* Be2CaSi2O7 (Pmn2_1, No. 31): ML-hybrid DFT (HSE06) birefringence 0.014
* Mg3ZnSe4 (P-43m): ML-hybrid DFT (HSE06) birefringence 0.000